Estimates for ideal, clean interfaces

formula; theory; work of separation [J/m2]
orthorhombic Zn2SnO4(100) [spinel (110)]/trigonal Te(10-10); ML-estimated r²SCAN+rVV10; 0.71